Predictions of a model fitted to DFT for possibly hypothetical materials:

With ML-HSE06, we obtain for Ba2GdO3Br (P4/nmm, tetragonal) an estimated band gap of 4.59 eV.
Calculations on Ca5Cd2Te8 (Immm, orthorhombic) with ML-HSE06 yield an estimated band gap of 0.11 eV.
With ML-GW (G₀W₀@r2SCAN), we obtain for YInBiS5 (Cmc21, orthorhombic) an estimated band gap of 0.87 eV.
Calculations on KNb2Pb31Se35 (Pmm2) with ML-HSE06 yield an estimated band gap of 0.68 eV.
Calculations on AlVO2(OLi)2 (C2/m) with ML-HSE06 yield an estimated band gap of 2.81 eV.
Calculations on C2H6O6V2Pu (P21/c) with ML-HSE06 yield an estimated band gap of 2.24 eV.
With ML-HSE06, we obtain for H2TlCa4InO8 (P2, monoclinic) an estimated band gap of 3.02 eV.
With ML-HSE06, we obtain for radium carbonate (Fddd, orthorhombic) an estimated band gap of 5.96 eV.